Rough figures, taken from calculations and perturbed at random

When the La_Hf-H_i pair in HfO2 in Pca21 is calculated with approximate HSE06 (remark: the host may rearrange around La_Hf–H_i(+2); the host may rearrange around La_Hf(+1)), the binding energy of the complex formed via La_Hf(+1) + H_i(+1) → La_Hf–H_i(+2) is -0.18 eV. We ran approximate HSE06 on As occupying one Si site adjacent to substitutional Se on the Si site in diamond cubic Si in Fd-3m and found that its binding energy (positive if they attract) (As_Si(+1) + Se_Si(0) → As_Si–Se_Si(+1)) is 0.94 eV.